# Output of a DFT surrogate (not first-principles results)

| formula | space group | case | theory | remark | result |
|---|---|---|---|---|---|
| Mg$_{4}$ZrIn$_{7}$ | P3, No. 143 | - | ML-r2SCAN | - | absorptive part of the interband relative permittivity at 2 eV 28.0 |
| Na$_{2}$O$_{2}$ | Immm, No. 71 | - | ML-r2SCAN shifted to the HSE06 gap | - | birefringence at 589 nm 0.175 |
| Mn$_{2}$Au(001)/tetragonal HfO$_{2}$(001) | - | - | ML-r2SCAN+rVV10 with HSE06 band edges | this method failed a lab check | p-type SBH 4.89 eV |
| LaY$_{2}$B$_{6}$ | R$\bar{3}$m, No. 166 | - | ML-r2SCAN | - | RMS Fermi velocity 4.64 ×10⁵ m/s |
| ZrPdMoO$_{6}$ | Cc, No. 9 | - | ML-r2SCAN+U | - | 44 component of the elastic stiffness tensor in Voigt notation 58.5 GPa |
| Ca$_{2}$Au$_{3}$P | Cm, No. 8 | - | ML-r2SCAN | - | absorptive part of the interband relative permittivity at 1.5 eV 11.7 |
| KFe$_{2}$Al$_{9}$ | P6/mmm, No. 191 | - | ML-r2SCAN | - | 11 component of the elastic stiffness tensor in Voigt notation 143 GPa |
| RbNaMoO$_{4}$ | Cc, No. 9 | O vacancy, growth conditions most conducive to defect formation | ML-r2SCAN with HSE06 band edges | further charges may be stable | formation energy at the VBM for charge state +2 -4.46 eV |
| Hf$_{2}$GeC$_{2}$ | C2/m, No. 12 | - | ML-r2SCAN | - | absorptive part of the interband relative permittivity at 1 eV 20.7 |
| PdCu$_{3}$(100)/Pb$_{2}$ZrTiO$_{6}$(100) [perovskite (110)] | - | - | ML-r2SCAN+rVV10 with HSE06 band edges | this method failed a lab check | p-type SBH 2.38 eV |
| TaNiCu | Imm2, No. 44 | - | ML-r2SCAN | - | resistivity–mean free path product (ρλ) 9.5 ×10⁻¹⁶ Ω m² |
| YNi$_{4}$Ge$_{2}$ | P4$_{2}$/mnm, No. 136 | - | ML-r2SCAN | - | total solar absorptance of an opaque surface 39.4 % |
| ZnNiAl4O8 | R3m | - | ML-r2SCAN+U | - | band gap pressure coefficient 2 meV/GPa |
| Zr$_{4}$AgNi$_{3}$ | P4/mmm, No. 123 | - | ML-r2SCAN | - | reflectance at a wavelength of 633 nm 48.7 % |
| Ba$_{2}$SrSb$_{2}$ | Ibam, No. 72 | - | ML-r2SCAN+rVV10 | - | electron effective mass along c 0.31 m0 |
| CeZrGe$_{6}$Mo$_{6}$S$_{16}$ | Fmm2, No. 42 | - | ML-r2SCAN | - | elastic modulus 113 GPa |
| PbC$_{2}$S$_{2}$O$_{6}$F$_{6}$ | R$\bar{3}$, No. 148 | - | ML-r2SCAN+rVV10 | - | upper limit of the phonon spectrum 1383 1/cm |
| LiAsTeO$_{6}$ | P4$_{2}$nm, No. 102 | - | ML-r2SCAN + SOC | - | spin-orbit-induced spin splitting in the valence band 0.00 meV |
| ordered Ba$_{0.75}$Sr$_{0.25}$F$_{2}$ | I4/mmm, No. 139 | evaluated at temperature T = 300 K | ML-r2SCAN | - | heat-capacity-weighted anharmonic phonon linewidth as a percentage of frequency 3.18 |
| GaAu2Al6 | C2/m | - | ML-r2SCAN | - | Debye temp. 294 K |
| Ta$_{5}$Nb$_{4}$In | C2/m, No. 12 | - | ML-r2SCAN | - | reflectance at a wavelength of 650 nm 62.1 % |
| CsPbGdCl$_{6}$ | P$\bar{3}$1c, No. 163 | - | ML-r2SCAN+U shifted to the HSE06 gap | - | direct absorption edge (α = 1 μm⁻¹) 5.72 eV |
| C14H14MnN10 | P21/c | - | ML-r2SCAN + SOC | - | spin-orbit-induced spin splitting in the valence band 0.00 meV |
| SrY$_{2}$O$_{2}$ | C2/m, No. 12 | - | ML-r2SCAN | - | cohesive energy 5.59 eV atom⁻¹ |
| K2TlBSe3 | P21/m | - | ML-r2SCAN+rVV10 | - | estimated E$_{g}$^dir 2.23 eV |
| Bi$_{11}$Co$_{2}$O$_{20}$ | P1, No. 1 | - | ML-r2SCAN+U shifted to the HSE06 gap | - | direct absorption edge (α = 1 μm⁻¹) 2.45 eV |
| BaHf(BO$_{3}$)$_{2}$ | R$\bar{3}$, No. 148 | evaluated at temperature T = 300 K | ML-r2SCAN | - | lattice thermal conductivity at a grain size of 100 nm 1.95 W m⁻¹ K⁻¹ |
| V$_{6}$Mo$_{5}$Si | P2/m, No. 10 | - | ML-r2SCAN | - | absorptive part of the interband relative permittivity at 2 eV 29.2 |
| Na$_{2}$PbF$_{6}$ | P321, No. 150 | - | ML-r2SCAN | - | ab-plane hole mass 27.0 m0 |
| Al$_{2}$Tl$_{3}$Ag$_{5}$Te$_{10}$ | P6$_{3}$/m, No. 176 | - | ML-r2SCAN + SOC | - | spin-orbit-induced spin splitting in the valence band 0.01 meV |
| CsK$_{5}$I$_{6}$ | C2/m, No. 12 | - | ML-r2SCAN+rVV10 | - | m$_{e}$* (DOS) 0.34 m0 |
| Se$_{2}$Rh$_{4}$SbSi | P4/mmm, No. 123 | - | ML-r2SCAN | - | average interband dielectric loss factor ε″ over the 800–2500 nm band 21.4 |